ML-r²SCAN+rVV10 predicts that amorphous (ZnO)₀.₇₄₄(Al₂O₃)₀.₀₉₃(In₂O₃)₀.₀₇(MgO)₀.₀₉₃ (remark: a learned potential made the glass) has a formation energy of -1.97 eV/atom.